A fitted model's guesses for materials that may not exist (not first-principles results):

Sr₃TiGa₄Ni₅ in I4̄, (103) slab by ML-RPBE -> adsorption energy of O by RPBE -1.86 eV
VNb₅Al₇ in Imm2, (010) slab by ML-RPBE -> adsorption energy of OH by RPBE -1.28 eV
Ca4Zr6Ge3CO6 in P3m1, (0001) surface by an ML model of the study of adsorption in HSE06 (starting from r²SCAN+rVV10's structures) -> adsorption energy of S by HSE06 -1.71 eV
GdNi₂Zn₃ in P6/mmm, (112̄1) slab by an ML model of the study of adsorption in HSE06+D4 (starting from r²SCAN's structures) -> adsorption energy of CO by HSE06+D4 -2.06 eV
Cu3Co in P21, (001) surface by ML-RPBE -> adsorption energy of Cl by RPBE -0.93 eV
MnCo3Ni3B3 in P63mc, (10-10) surface by ML-RPBE -> adsorption energy of N by RPBE -0.58 eV
Bi3SbS6 in R3m, (01-18) surface by an ML model of the study of adsorption in HSE06+D4 (starting from r²SCAN's structures) -> adsorption energy of CO by HSE06+D4 -0.26 eV
Sc2Ga3Ge in Pmc21, (010) surface by an ML model of the study of adsorption in HSE06 (starting from r²SCAN's structures) -> adsorption energy of S by HSE06 -1.99 eV
Ni14As5P4Pd6 in C2/m, (310) surface by an ML model of the study of adsorption in HSE06+D4 (starting from r²SCAN's structures) -> adsorption energy of O by HSE06+D4 0.53 eV
HfBCo₂Si₂ in Cmc2₁, (001) slab by an ML model of the study of adsorption in HSE06+D4 (starting from r²SCAN's structures) -> adsorption energy of O by HSE06+D4 -1.58 eV
Y₁₂Fe₃In₂ in I4/mmm, (100) slab by ML-r²SCAN -> adsorption energy of H by r2SCAN -1.16 eV
La₃YO₆ in Ia3̄, (111) slab by ML-r²SCAN -> adsorption energy of O by r2SCAN 1.58 eV
ZnO in P63mc, (10-10) surface by an ML model of the study of adsorption in HSE06+D4 (starting from r²SCAN's structures) -> adsorption energy of S by HSE06+D4 0.72 eV
BaMg2Ir2 in I4/mmm, (101) surface by ML-RPBE -> adsorption energy of CH3 by RPBE 0.59 eV
Li₂Rh₂ZnTi₂Si in I4̄2m, (102) slab by ML-RPBE -> adsorption energy of C by RPBE 1.78 eV
Sc₃Cd₃BiAs₆ in F4̄3m, (211) slab by ML-RPBE -> adsorption energy of N by RPBE 0.39 eV
LaNdB₄Ru₄ in P4₂/mmc, (210) slab by ML-RPBE -> adsorption energy of N by RPBE -1.17 eV
Ge₃InTe₄ in R3m, (112̄0) slab by an ML model of the study of adsorption in HSE06+D4 (starting from r²SCAN's structures) -> adsorption energy of H by HSE06+D4 0.21 eV
Ti₃Sn in Pmmn, (001) slab by ML-RPBE -> adsorption energy of OH by RPBE -2.14 eV
Ti₆TlBi in Amm2, (010) slab by ML-RPBE -> adsorption energy of CH3 by RPBE -0.19 eV
ZnAg₃ in P4/mmm, (117) slab by an ML model of the study of adsorption in HSE06 (starting from r²SCAN's structures) -> adsorption energy of H by HSE06 0.18 eV
Tm₂PdGe in P2₁/m, (100) slab by ML-RPBE -> adsorption energy of H by RPBE -0.50 eV
NiGe(BiO₃)₂ in R3̄, (0001) slab by ML-RPBE -> adsorption energy of O by RPBE 2.63 eV
Rh₄InSb₃ in Pm, (001) slab by an ML model of the study of adsorption in HSE06+D4 (starting from r²SCAN's structures) -> adsorption energy of H by HSE06+D4 -0.53 eV
YAu₃V₄O₁₂ in Im3̄, (111) slab by an ML model of the study of adsorption in HSE06+D4 (starting from r²SCAN's structures) -> adsorption energy of CO by HSE06+D4 -1.19 eV
Zn₂In₂O₅ in Ima2, (100) slab by an ML model of the study of adsorption in HSE06 (starting from r²SCAN's structures) -> adsorption energy of H by HSE06 -1.24 eV
Sc3Ru2Ir in P-3m1, (01-11) surface by ML-r²SCAN -> adsorption energy of N by r2SCAN -1.77 eV
ordered Mg₀.₂₅Zn₀.₇₅Te in P4̄3m, (110) slab by ML-RPBE -> adsorption energy of S by RPBE 0.31 eV
CaTi₂Zn₂ in I4/mmm, (101) slab by ML-RPBE -> adsorption energy of O by RPBE -2.72 eV
La₂Au₃Zn₂ in Cmcm, (001) slab by ML-BEEF-vdW, on RPBE's structures -> adsorption energy of OOH by BEEF-vdW 2.04 eV
Pd4SiAs5Se2 in P21, (001) surface by an ML model of the study of adsorption in HSE06+D4 (starting from r²SCAN's structures) -> adsorption energy of S by HSE06+D4 0.03 eV
SrCo₄Ge₆ in I4̄2m, (110) slab by ML-RPBE -> adsorption energy of O by RPBE -0.23 eV